Wherever a method is named below, the value is a machine-learned estimate of what it would give, not a calculation or measurement. Some random noise has been added.

Using ML-predicted r²SCAN, we find that the minimum segregation energy (interface minus semiconductor interior, at the most favourable site) for NiSi on SiGe (110) with tin at a site normally held by Si at the interface (remark: an idealized interface) is 0.0 eV.
Based on ML-predicted r²SCAN, the dopant segregation energy for the Mo3Si/SiGe (110) heterointerface hosting the lithium interstitial (remark: an idealized interface) is estimated at about -0.5 eV.
Property: interfacial segregation energy; system: nitrogen on the Si sublattice at an interface site in the ZrCr2/Si (001) stack (remark: an idealized interface); ML-predicted r²SCAN value: -2.9 eV.
Applied to the ZrVSi (relaxed from COD 9008332)/Si (001) heterointerface hosting the Sn_Si substitutional defect (remark: an idealized interface), ML-predicted r²SCAN gives the best-site segregation energy (interface minus semiconductor interior) as about 0.05 eV.
As for substitutional zinc on the Si site where NbIr (relaxed from COD 2310164) meets Si (001) (remark: an idealized interface), the solute segregation energy (energy with the dopant at its preferred interface site less that with it in the semiconductor) with ML-predicted r²SCAN comes out at -2.7 eV.
For the PtSn4/Si (110) interface with one zinc atom in an interstitial position (remark: an idealized interface), the segregation energy (minimum dopant energy over interface sites minus its energy within the semiconductor) at the ML-predicted r²SCAN level of theory is -2.2 eV.
The ML-predicted r²SCAN value of the segregation energy (negative when the best interface site is more stable than a site inside the semiconductor) for nitrogen substituting for Si at the PdAs2/Si (001) interface (remark: an idealized interface) is about -2.31 eV.
ML-predicted r²SCAN interfacial segregation energy for a single hafnium interstitial at the interface of Si (110) with an overlayer of ScNi2Ga (relaxed from COD 1523490) (remark: an idealized interface): -2.4 eV.
Entry for vanadium at an interstitial site at the interface between PdGe (MnP type) and Si (111) (remark: an idealized interface): ML-predicted r²SCAN dopant segregation energy (positive if the dopant prefers the semiconductor interior to every interface site) = -1.5 eV.
Our ML-predicted r²SCAN estimate of the segregation energy (dopant energy at the best interface site minus that inside the semiconductor) for Ti2Pd on Ge (111) with an extra vanadium atom between lattice sites at the interface (remark: an idealized interface) is -2.9 eV.
